- melt-quenched amorphous aluminum oxynitride (AlO1.265N0.156): ML-r²SCAN (remark: a learned potential made the glass) E_form -2.86 eV/atom